Estimates for ideal, clean interfaces

| Crystal | Method | Remark | Result |
|---|---|---|---|
| rhombohedral InSe (0001)/LaYO3 (110) interface | surrogate r²SCAN+rVV10 | - | work of separation (WoS) 0.29 J m-2 |
| Au (001) bonded to Al-terminated 211 MAX-structured Ti2AlC (0001) | surrogate r²SCAN+rVV10 | this method has passed no lab check, and failed one on pairs that react | interfacial cleavage energy 3.14 J m-2 |
| W5Si3 (100)/Cu15Si4 (100) interface | surrogate r²SCAN+rVV10 | - | work of separation (WoS) 3.35 J m-2 |
| P6/mmm AlB2(10-11) on R-3m PdCoO2(01-12) | surrogate r²SCAN+rVV10 | - | work of separation (WoS) 2.33 J m-2 |
| Ir (111)/KNdTe2 (10-14) interface | surrogate r²SCAN+rVV10 | this method failed a lab check: work of separation | work of separation (WoS) 1.62 J m-2 |
| TiRu (100)/Tb (0001) interface | surrogate r²SCAN+rVV10 | - | work of separation (WoS) 3.99 J m-2 |
| Cmcm Zr3AlN(021) on P4/mcc TaTe4(100) | surrogate r²SCAN+rVV10 | - | work of separation (WoS) 2 J m-2 |
| Ta5B6 (010)/PrHg (110) interface | surrogate r²SCAN+rVV10 | - | work of separation (WoS) 2.96 J m-2 |
| KCl (110)/CuAlS2 (110) interface | surrogate r²SCAN+rVV10 | - | work of separation (WoS) 0.53 J m-2 |
| WC (11-20)/Ag3Sn (021) interface | surrogate r²SCAN+rVV10 | - | work of separation (WoS) 2.45 J m-2 |
| Cu3Al (001)/SrCO3 (100) interface | surrogate r²SCAN+rVV10 | this method failed a lab check: work of separation | work of separation (WoS) 0.86 J m-2 |
| Fddd Sc2S3(001) on R-3m RbLuSe2(10-14) | surrogate r²SCAN+rVV10 | - | work of separation (WoS) 0.6 J m-2 |
| P-1 In4Sn3O12(001) on C2/c Y2SiO5(11-1) | surrogate r²SCAN+rVV10 | - | work of separation (WoS) 1.88 J m-2 |
| R-3 MgPdF6(01-12) on Pmc21 AlInN2(010) [wurtzite (10-10)] | surrogate r²SCAN+rVV10 | - | work of separation (WoS) 1.35 J m-2 |
| NdHg (110)/ZrGe2 (021) interface | surrogate r²SCAN+rVV10 | - | work of separation (WoS) 2.04 J m-2 |
| WSi2 (001)/Ba2PdF6 (100) interface | surrogate r²SCAN+rVV10 | this method failed a lab check: work of separation | work of separation (WoS) 1.78 J m-2 |
| TaP (103)/Ca4Bi2O (001) interface | surrogate r²SCAN+rVV10 | this method failed a lab check: work of separation | work of separation (WoS) 0.95 J m-2 |
| PtSb (10-11)/Cs (110) interface | surrogate r²SCAN+rVV10 | - | work of separation (WoS) 1.06 J m-2 |
| TaN (10-10) [P-6m2]/CoGa3 (001) interface | surrogate r²SCAN+rVV10 | - | work of separation (WoS) 2 J m-2 |
| Zn2SnO4 (001) [spinel (100)]/MgTe2O5 (110) interface | surrogate r²SCAN+rVV10 | - | work of separation (WoS) 1.24 J m-2 |
| TbZn (111)/PbSe (100) interface | surrogate r²SCAN+rVV10 | this method failed a lab check: work of separation | work of separation (WoS) 2.12 J m-2 |
| Fm-3m Al(111) on Pmmn RuB2(100) | surrogate r²SCAN+rVV10 | - | work of separation (WoS) 2.96 J m-2 |
| trigonal SiO2 (01-11)/RbCaF3 (100) interface | surrogate r²SCAN+rVV10 | - | work of separation (WoS) 1.68 J m-2 |
| BiOI (001)/CaGeN2 (001) interface | surrogate r²SCAN+rVV10 | - | work of separation (WoS) 0.45 J m-2 |